According to ML-HSE06 with spin–orbit coupling, a Si₀.₉₃₇₅Sn₀.₀₆₂₅/Si₀.₉₀₆₂₅Sn₀.₀₉₃₇₅ heterostructure, pseudomorphic on GaAs(001) (remark: this method failed a lab check) has a valence band step from Si₀.₉₀₆₂₅Sn₀.₀₉₃₇₅ to Si₀.₉₃₇₅Sn₀.₀₆₂₅ of -0.03 eV.
According to ML-HSE06 with spin–orbit coupling, CdTe/Hg0.1875Cd0.8125Se0.25Te0.75 on CdTe(110) (remark: this method failed a lab check) has a conduction band step from CdTe to Hg₀.₁₈₇₅Cd₀.₈₁₂₅Se₀.₂₅Te₀.₇₅ of -0.54 eV.
According to ML-r2SCAN, a H2 Na1 O3 P1(010) slab (#14) has an E_vac − E_VBM of 7.18 eV.
According to ML-HSE06+D3, wurtzite-stannite Cu₂ZnSiS₄ has a formation energy of -0.69 eV/atom.
According to ML-r2SCAN+rVV10 with HSE06 band edges, Fm-3m ScAs(100) on P4/nmm SnO(001), fit 2 (remark: this method failed a lab check) has a barrier height ΦBn of -0.12 eV.
At the ML-r2SCAN+rVV10 with HSE06 band edges level, the 6H SiC(0001)B/α-SrTa₂O₆(100) interface shows a valence band step from SrTa₂O₆ to SiC of 3.04 eV.
According to ML-HSE06, a-Ge₀.₁₉Sb₀.₀₆Te₀.₃₉Se₀.₃₆ (remark: a learned potential made the glass) has a predicted band gap excluding tail states of 1.63 eV.
At the ML-r2SCAN+rVV10 level, CsMgCuBr4 (P21/m) shows a mh of 3.4 mₑ.
According to ML-r2SCAN+rVV10, C13H18N4O2S (P-1) has a predicted energy band gap of 3.06 eV.
According to ML-r2SCAN, an Al3 Mg5(110) slab (#65) has a specific surface energy of 0.76 J m-2.
At the ML-r2SCAN level, an alpha-La₂S₃(100) slab shows a specific surface energy of 0.57 J m-2.
According to ML-r2SCAN with hybrid band edges, the InGaAs₂–NYO₄ interface (remark: a learned potential made the glass; this method failed a lab check) has a conduction-edge offset (NYO₄ relative to InGaAs₂) of 2.52 eV.
At the ML-r2SCAN+rVV10 level, the Pt(111)/Sr₂TiO₄(001) (K2NiF4 structure) interface (remark: this method failed a lab check) shows a work of separation W_sep of 1.18 J m-2.
At the ML-r2SCAN+rVV10 with HSE06 band edges level, the hexagonal MoTe₂(0001)/TiO₂(110) (P4₂/mnm) interface shows a valence band step from TiO₂ to MoTe₂ of 2.58 eV.
At the ML-r2SCAN+rVV10 level, Mn2Zn5Sn2Ge2Te5P4 (I-4m2) shows a modulus of rigidity of 27.4 GPa.
At the ML-r2SCAN+rVV10 level, the Pd(111)/1L-PbI₂ contact shows a Wad (unrelaxed) of 1.11 J m-2.
According to ML-r2SCAN, Ga1 O12 Ru2 Sr6 (#12) has a bulk modulus B0 of 138 GPa.
At the ML-r2SCAN+rVV10 level, monolayer WS2 on IrTe2 shows a Wad (unrelaxed) of 0.30 J m-2.
According to ML-r2SCAN+rVV10, C11b TaNi₂(110) with a hexagonal MoC(101̄0) overlayer (remark: this method failed a lab check) has a work of separation W_sep of 5.19 J m-2.
According to ML-r2SCAN+rVV10, InSe(0001) (P6̄m2) with a body-centered cubic Li(100) overlayer (remark: this method failed a lab check) has a work of separation W_sep of 1.23 J m-2.
At the ML-r2SCAN+rVV10 level, C₁₂H₁₉NOZn (#2) shows a formation energy of -0.14 eV/atom.
At the ML-r2SCAN with HSE06 band edges level, a cesium dopant on a strontium site in Be2 N2 Sr1 (#140) (at the defect's most favorable μ limit) (remark: further charges may be stable) shows a defect formation enthalpy with the Fermi energy at midgap of 2.33 eV.
According to ML-r2SCAN+rVV10 with HSE06 band edges, the Cu₃Au(111)/YF₃(001) (β-YF3 structure) interface has a barrier height ΦBn of 4.62 eV.
At the ML-r2SCAN level, SrAgAs (P63/mmc) (at 300 K) shows a kL (no isotope scattering) of 2.46 W m-1 K-1.
At the ML-r2SCAN on a learned potential's paths level, Co migration by the interstitial mechanism in Co5Ga4Al (P4/mmm) (path: the easiest) shows an activation barrier for hopping of 0.40 eV.
At the ML-r2SCAN level, a crystalline W₃MoN₄ electrode on HfO₂ (remark: a learned potential made the glass; this method failed a lab check) shows an effective gate work function φm,eff of 4.78 eV.
At the ML-r2SCAN with HSE06's shift level, amorphous Zr51Fe33Te16 oxide (remark: a learned potential made the glass; this method failed a lab check) shows a predicted optical gap E_opt from Tauc extrapolation of 4.01 eV.
At the ML-HSE06 level, Ca1 Ga4 In4 O16 Sr3 (#63) shows an electronic part of the relative permittivity (εel) of 3.52.
At the ML-r2SCAN+rVV10 level, C4H8ZnF2N2O2 (P21/c) shows a modulus of rigidity of 10.8 GPa.
According to ML-r2SCAN+rVV10 with HSE06 band edges, the NiAl(110)/NaF(001) (rock salt structure) interface has a barrier height ΦBn of 3.32 eV.
At the ML-HSE06 level, As2 Ba2 Pa3 Rb6 S20 U1 (#9) shows a predicted energy band gap of 2.19 eV.
At the ML-HSE06 level, amorphous As44Sc29Mg27 oxide (remark: a learned potential made the glass) shows a predicted band gap including tail states of 4.85 eV.